Estimates for ideal, clean interfaces

Crystal & Functional & Remark & Interface separation energy [J m-2] \\
\hline
NbC (110) covered by Ga (010) & ML-predicted r2SCAN+rVV10 & this method has passed no lab check, and failed one on pairs that react & 2.8 \\